# Approximate values from a learned model for possibly hypothetical materials

With ML-r²SCAN with HSE06 band edges, we obtain for a magnesium-on-yttrium substitution (Mg_Y) in tetragonal YVO4 in I41/amd, #141 (remark: further charges may be stable) a transition level above valence band (0/-1) of 1.0 eV.
With ML-HSE, we obtain for Ag vacancy in AgMg2InSe4 in I-42m (remark: further charges may be stable) a transition level above valence band (0/-1) of 0.3 eV.
With ML-r²SCAN+rVV10 with HSE06 band edges, we obtain for a niobium-on-uranium substitution (Nb_U) in tetragonal UOBr4 in I4, #79 (remark: further charges may be stable) a transition level above valence band (0/-1) of 1.2 eV.
With ML-HSE, we obtain for Mn on Zn's site in ZnBe3Se4 in P-43m (remark: further charges may be stable) a transition level above valence band (0/-1) of 3.2 eV.
With ML-HSE, we obtain for a tungsten-on-niobium substitution (W_Nb) in cubic Cu3NbTe4 in P-43m, #215 (remark: further charges may be stable) a transition level above valence band (0/-1) of 1.5 eV.
With ML-r²SCAN with HSE06 band edges, we obtain for Cu on Mg's site in Li2Mg2(SO4)3 in Pbcn (remark: further charges may be stable) a transition level above valence band (0/-1) of 4.1 eV.
With ML-r²SCAN with HSE06 band edges, we obtain for a sodium-on-barium substitution (Na_Ba) in rhombohedral Ba3(AsO4)2 in R-3m, #166 (remark: further charges may be stable) a transition level above valence band (0/-1) of 1.3 eV.
With ML-HSE, we obtain for a samarium-on-zirconium substitution (Sm_Zr) in rhombohedral CaY2ZrO6 in R3, #146 (remark: further charges may be stable; 4f levels left out) a transition level above valence band (0/-1) of 0.8 eV.
With ML-HSE, we obtain for Ti on B's site in Ba8Al10O5(BO3)12 in P-1 (remark: further charges may be stable) a transition level above valence band (0/-1) of 5.5 eV.
With ML-HSE, we obtain for a copper vacancy defect (v_Cu) in tetragonal SrCuSF in P4/nmm, #129 (remark: further charges may be stable) a transition level above valence band (0/-1) of 0.1 eV.
With ML-DD-RSH-CAM, we obtain for a zinc-on-germanium substitution (Zn_Ge) in cubic Ge3P4 in P-43m, #215 (remark: further charges may be stable) a transition level above valence band (0/-1) of 0.0 eV.
With ML-HSE, we obtain for a magnesium-on-yttrium substitution (Mg_Y) in monoclinic Y2(CN2)3 in C2/m, #12 (remark: further charges may be stable) a transition level above valence band (0/-1) of 0.7 eV.
With ML-r²SCAN with HSE06 band edges, we obtain for a magnesium-on-aluminum substitution (Mg_Al) in tetragonal AgCd2AlS4 in I-42m, #121 (remark: further charges may be stable) a transition level above valence band (0/-1) of 0.5 eV.
Calculations on a vanadium antisite on the iron site in tetragonal FeVO4 in I41/amd, #141 with ML-r²SCAN with HSE06 band edges (remark: further charges may be stable) yield a transition level above valence band (0/-1) of 3.0 eV.
With ML-HSE, we obtain for a niobium-on-molybdenum substitution (Nb_Mo) in hexagonal WMoS4 in P-6m2, #187 (remark: further charges may be stable) a transition level above valence band (0/-1) of 0.1 eV.
With ML-r²SCAN with HSE06 band edges, we obtain for a nitrogen vacancy defect (v_N) in tetragonal Mg10Ta3Nb2Al2In3N20 in I-4, #82 (remark: further charges may be stable) a transition level above valence band (0/-1) of 3.2 eV.